1L-ZrS2 on an Ir(100) electrode by ML-r2SCAN+rVV10 -> unrelaxed work of separation 2.3 J/m²
1L-antimonene on a Zr(0001) electrode by ML-r2SCAN+rVV10 -> unrelaxed work of separation 2.4 J/m²
1L-SnSe on a HfTe2 electrode by ML-r2SCAN+rVV10 -> unrelaxed work of separation 0.3 J/m²
1L-PtS2 on a TiSe2 electrode by ML-r2SCAN+rVV10 -> unrelaxed work of separation 0.3 J/m²
monolayer GaSe on Au(111) by ML-r2SCAN+rVV10 -> unrelaxed work of separation 0.5 J/m²
monolayer BiOI on W(100) by ML-r2SCAN+rVV10 -> unrelaxed work of separation 1.2 J/m²
1L-GeS on a Pd(111) electrode by ML-r2SCAN+rVV10 -> unrelaxed work of separation 2.3 J/m²
1L-GaTe on a Mg(0001) electrode by ML-r2SCAN+rVV10 -> unrelaxed work of separation 0.2 J/m²
1L-WSSe (Se side down) on a Tl(10-10) electrode by ML-r2SCAN+rVV10 -> unrelaxed work of separation 0.4 J/m²
1L-MoSSe (Se side down) on a Sb(0001) electrode by ML-r2SCAN+rVV10 -> unrelaxed work of separation 0.2 J/m²
monolayer BiOCl on Pt(110) by ML-r2SCAN+rVV10 -> unrelaxed work of separation 0.7 J/m²
1L-BiOI on an Ir(100) electrode by ML-r2SCAN+rVV10 -> unrelaxed work of separation 1.0 J/m²
monolayer PtS2 on Ag(100) by ML-r2SCAN+rVV10 -> unrelaxed work of separation 0.9 J/m²
1L-WSi2N4 on a Ta2Se electrode by ML-r2SCAN+rVV10 -> unrelaxed work of separation 0.3 J/m²
1L-BiOBr on an Ir(110) electrode by ML-r2SCAN+rVV10 -> unrelaxed work of separation 0.8 J/m²
1L-BiOCl on a CoSi2(110) electrode by ML-r2SCAN+rVV10 -> unrelaxed work of separation 0.3 J/m²
1L-PtTe2 on a ZrSiTe electrode by ML-r2SCAN+rVV10 -> unrelaxed work of separation 0.3 J/m²
1L-α-In2Se3 (tetrahedral In down) on a Ru(10-10) electrode by ML-r2SCAN+rVV10 -> unrelaxed work of separation 4.3 J/m²
monolayer ZrS3 on Cu(111) by ML-r2SCAN+rVV10 -> unrelaxed work of separation 1.5 J/m²
monolayer WSi2N4 on TiC(100) by ML-r2SCAN+rVV10 -> unrelaxed work of separation 0.4 J/m²
1L-phosphorene on a TaN(100) electrode by ML-r2SCAN+rVV10 -> unrelaxed work of separation 3.0 J/m²
1L-GaS on a HfN(100) electrode by ML-r2SCAN+rVV10 -> unrelaxed work of separation 1.9 J/m²
1L-InSe on an IrTe2 electrode by ML-r2SCAN+rVV10 -> unrelaxed work of separation 0.3 J/m²
1L-BiOCl on a HfTe2 electrode by ML-r2SCAN+rVV10 -> unrelaxed work of separation 0.2 J/m²
1L-GaS on a Zn(10-10) electrode by ML-r2SCAN+rVV10 -> unrelaxed work of separation 0.3 J/m²
1L-MoSSe (Se side down) on a VN(100) electrode by ML-r2SCAN+rVV10 -> unrelaxed work of separation 0.6 J/m²
1L-BiOBr on a ZrC(100) electrode by ML-r2SCAN+rVV10 -> unrelaxed work of separation 0.4 J/m²
1L-GeS on a Cu(100) electrode by ML-r2SCAN+rVV10 -> unrelaxed work of separation 1.3 J/m²
1L-GeS on an Au(111) electrode by ML-r2SCAN+rVV10 -> unrelaxed work of separation 0.8 J/m²
1L-MoSSe (Se side down) on a ZrSiTe electrode by ML-r2SCAN+rVV10 -> unrelaxed work of separation 0.3 J/m²
monolayer MoSe2 on Cu(100) by ML-r2SCAN+rVV10 -> unrelaxed work of separation 1.0 J/m²
1L-h-BN on an IrTe2 electrode by ML-r2SCAN+rVV10 -> unrelaxed work of separation 0.2 J/m²